N1 V3 Zn2 (P4₁32, no. 213); ML-DFT-PBEsol; formation energy: -0.6 eV/atom
amorphous Si35Co33La27Zr5 oxide; ML-DFT-r2SCAN (remark: a learned potential made the glass); static dielectric constant: 13
monolayer BiOBr on Au(100); ML-r²SCAN+rVV10; unrelaxed work of separation: 0.4 J/m²
Be1 Hg2 Te3 (Cmc2₁, no. 36), N_Te, optimal growth conditions for forming the defect; ML-r²SCAN+rVV10 with HSE06 band edges (remark: further charges may be stable); formation energy with Fermi level in mid gap: 3.2 eV
Ag3BaY (R-3c); ML-r²SCAN+rVV10; formation energy: -0.2 eV/atom
crystalline Os₃Nb on an a-HfO₂ substrate, with 4.5 O/nm² at the interface; ML-DFT-r2SCAN (remark: a learned potential made the glass; this method failed a lab check); effective work function: 4.7 eV
film of W (100) [Pm3̄n] on rhombohedral LaAlO₃ (011̄2), lattice match 3; ML-r²SCAN+rVV10 (remark: this method failed a lab check); work of separation: 2.4 J/m²
Al3 Hg2 In3 P8 (I2₁2₁2₁, no. 24); ML-DFT-r2SCAN; electronic permittivity: 11
a-Se-As-Ag (40 at.% As and 16 at.% Ag, balance Se); ML-r²SCAN+rVV10 (remark: a learned potential made the glass); formation energy: 0.0 eV/atom
Hf7 O32 Re1 Zr8 (I4̄2m, no. 121); ML-DFT-HSE06; estimated band gap: 3.1 eV
amorphous tin silicon gallium aluminum oxide (Sn₀.₆₆Si₀.₂₁Ga₀.₀₈Al₀.₀₅O₁.₉₃₅); ML-r²SCAN+rVV10 (remark: a learned potential made the glass); Young's modulus: 109 GPa
(211) Ga1 Pd1 Ta6 surface (Pm3̄, no. 200); ML-DFT-r2SCAN; surface energy: 2.4 J/m2
InAs₀.₃₁₂₅P₀.₆₈₇₅/AlAs₀.₃₁₂₅Sb₀.₆₈₇₅ heterojunction on InAs(001); ML-HSE06+SOC (remark: this method failed a lab check); hole barrier from the first layer into the second: -0.3 eV
B1 Ir1 Rh3 Sn4 Ti3 (Cmcm, no. 63); ML-DFT-r2SCAN; phonon-limited resistivity at 300 K: 75 μΩ cm
YOF (yttrium oxyfluoride) (P4/nmm, no. 129), Zr_Y; ML-r²SCAN with HSE06 band edges (remark: further charges may be stable); transition level above valence band (+1/0): 5.1 eV
Bi2 Br2 Se1 Te1 (Pm, no. 6); ML-r²SCAN+rVV10; formation energy: -0.6 eV/atom
a-Se-As-Sb (37 at.% As and 19 at.% Sb, balance Se); ML-r²SCAN+D3 (remark: a learned potential made the glass); formation energy: 0.0 eV/atom
B8 C8 Mn5 Ta6 V3 (Cm, no. 8); ML-DFT-r2SCAN; formation energy: -0.6 eV/atom
Al₀.₈₁₂₅Ga₀.₁₈₇₅Sb/Al₀.₃₇₅Ga₀.₆₂₅As heterojunction on In₀.₇₅Al₀.₂₅P(001); ML-HSE06+SOC (remark: this method failed a lab check); hole barrier from the first layer into the second: 0.8 eV
amorphous Te66Al16Si11Fe7 oxide; ML-r²SCAN+rVV10 (remark: a learned potential made the glass); formation energy: -1.6 eV/atom
1L-phosphorene supported on TiS₂; ML-r²SCAN+rVV10; unrelaxed work of separation: 0.3 J/m²
Na₂ZrO₃ (sodium metazirconate) (C2/c, no. 15), Ba_Na; ML-DFT-r2SCAN (remark: further charges may be stable); transition level above valence band (0/-1): 5.3 eV
a-AlBON (23.9 at.% Al, 18.8 at.% B, 43.5 at.% O and 13.7 at.% N); ML-DFT-r2SCAN (remark: a learned potential made the glass); static dielectric constant: 7.0
PbCu3TeO7 (Pnma), O vacancy; ML-DD-RSH-CAM (remark: further charges may be stable); transition level above valence band (0/-1): 2.8 eV